# Values estimated by a neural network

With ML-DFT (r2SCAN), we obtain for HfPd4Se8 [F-43m] an elastic constant C12 of 48 GPa.